Surrogate-model predictions

[ML-predicted HSE06 hybrid DFT] ferroelectric orthorhombic hafnia, complex formed by a substitutional Br impurity at the O site and a substitutional Mg impurity at the Hf site: pair binding energy for Br_O[1-] + Mg_Hf[2-] ⇌ (Br_O-Mg_Hf)[3-] (energy released on pairing) = 0.52 eV
[ML-estimated HSE06 hybrid DFT] diamond cubic Si (Fd-3m), P on Si's site next to interstitial Fe: pair binding energy for P_Si[1+] + Fe_i[0] ⇌ (P_Si-Fe_i)[1+] (energy released on pairing) = -0.01 eV
[ML-estimated HSE06 hybrid DFT] 4H-silicon carbide (P6_3mc, #186), complex formed by a substitutional Sn impurity at the Si site and an interstitial H atom: pair binding energy for Sn_Si[0] + H_i[1-] ⇌ (Sn_Si-H_i)[1-] (energy released on pairing) = 0.14 eV